Surrogate-model predictions

[surrogate HSE] TiO₂ [I4₁/amd], diffusion of the Be_Ti-Va_Ti complex, anatase, net charge -6: migration barrier = 1.95 eV
[surrogate r²SCAN] SiC [P63mc], Sn migration by the interstitial mechanism, 4H, charge +4: migration barrier = 3.59 eV